Estimated by a model fitted to DFT

| formula | method | remark | result |
|---|---|---|---|
| Ca$_3$SnO(100) (Pm$\bar{3}$m) on a CsCl(110) (Pm$\bar{3}$m) substrate | ML-estimated r2SCAN+rVV10 | - | work of interfacial separation 0.39 J/m2 |
| LaScO$_3$(001) (Pnma) on a CaSnO$_3$(001) (Pnma) substrate | ML-estimated r2SCAN+rVV10 | - | work of interfacial separation 3.27 J/m2 |
| I4/mmm TiAl3(112) on P-3m1 CaMg2As2(0001) | ML-estimated r2SCAN+rVV10 | this method failed a lab check: work of separation | work of interfacial separation 1.16 J/m2 |
| InPS$_4$(100) (I$\bar{4}$) on a ZnF$_2$(100) (P4$_2$/mnm) substrate | ML-estimated r2SCAN+rVV10 | - | work of interfacial separation 0.43 J/m2 |
| Pbcn Mo2C(010) on F-43m LiAlSi(110) | ML-estimated r2SCAN+rVV10 | this method failed a lab check: work of separation | work of interfacial separation 2.8 J/m2 |
| Ca$_2$Sn(100) (Pnma) on a RbBr(100) (Fm$\bar{3}$m) substrate | ML-estimated r2SCAN+rVV10 | - | work of interfacial separation 0.58 J/m2 |
| Ir(110) (Fm$\bar{3}$m) on a MgPd(100) (Pm$\bar{3}$m) substrate | ML-estimated r2SCAN+rVV10 | - | work of interfacial separation 3.83 J/m2 |
| Si$_3$N$_4$(0001) (β-silicon nitride type)–RuAl(110) interface | ML-estimated r2SCAN+rVV10 | this method failed its lab check | work of separation (WoS) 2.54 J/m2 |
| RuAl(111) (Pm$\bar{3}$m) on a CoSi$_2$(111) (Fm$\bar{3}$m) substrate | ML-estimated r2SCAN+rVV10 | - | work of interfacial separation 4.72 J/m2 |
| NdHg(100) (Pm$\bar{3}$m) on a ZrC(100) (Fm$\bar{3}$m) substrate | ML-estimated r2SCAN+rVV10 | - | work of interfacial separation 2.18 J/m2 |
| Ta(110) (Im$\bar{3}$m) on a NiSi$_2$(111) (Fm$\bar{3}$m) substrate | ML-estimated r2SCAN+rVV10 | - | work of interfacial separation 3.89 J/m2 |
| FeNi$_3$(110) (Pm$\bar{3}$m) on a LaLuO$_3$(100) (Pnma) substrate | ML-estimated r2SCAN+rVV10 | this method failed a lab check: work of separation | work of interfacial separation 2.18 J/m2 |
| NiSb(10$\bar{1}$1) (P6$_3$/mmc) on an YCuS$_2$(100) (Pnma) substrate | ML-estimated r2SCAN+rVV10 | this method failed a lab check: work of separation | work of interfacial separation 1.21 J/m2 |
| spinel-structured ZnAl$_2$O$_4$(001)–TiN(001) interface | ML-estimated r2SCAN+rVV10 | this method failed a lab check: a work of adhesion's change between two substrates | work of separation (WoS) 2.35 J/m2 |
| AgBr(100) (Fm$\bar{3}$m) on a BaB$_2$Se$_6$(001) (Cmce) substrate | ML-estimated r2SCAN+rVV10 | - | work of interfacial separation 0.34 J/m2 |
| SrRuO$_3$(010) (Pnma) on a Zr$_5$Te$_4$(110) (I4/m) substrate | ML-estimated r2SCAN+rVV10 | - | work of interfacial separation 2.28 J/m2 |
| Fd-3m NdPt2(110) on Im-3m Fe(100) | ML-estimated r2SCAN+rVV10 | - | work of interfacial separation 3.3 J/m2 |
| Ru(10$\bar{1}$0) (P6$_3$/mmc) on a LiTa$_3$O$_8$(010) (C2/c) substrate | ML-estimated r2SCAN+rVV10 | this method failed a lab check: work of separation | work of interfacial separation 1.8 J/m2 |
| Fd-3m C(100) on I41/amd TiO2(112) | ML-estimated r2SCAN+rVV10 | - | work of interfacial separation 2.85 J/m2 |
| AlB$_2$(0001) (P6/mmm) on a HfTe$_3$(001) (P2$_1$/m) substrate | ML-estimated r2SCAN+rVV10 | - | work of interfacial separation 0.51 J/m2 |
| MnPd(001) (P4/mmm) on a Tc(10$\bar{1}$0) (P6$_3$/mmc) substrate | ML-estimated r2SCAN+rVV10 | - | work of interfacial separation 4.48 J/m2 |
| TaSe$_3$(10$\bar{2}$) (P2$_1$/m) on a Pt$_2$Ge$_3$(201) (Pnma) substrate | ML-estimated r2SCAN+rVV10 | - | work of interfacial separation 0.96 J/m2 |
| Sc$_5$Ge$_3$(10$\bar{1}$1) (P6$_3$/mcm) on a SrHfO$_3$(001) (Pnma) substrate | ML-estimated r2SCAN+rVV10 | this method failed a lab check: work of separation | work of interfacial separation 1.78 J/m2 |
| Fm-3m Cu(110) on Fd-3m C(111) | ML-estimated r2SCAN+rVV10 | this method failed a lab check: work of separation | work of interfacial separation 3.37 J/m2 |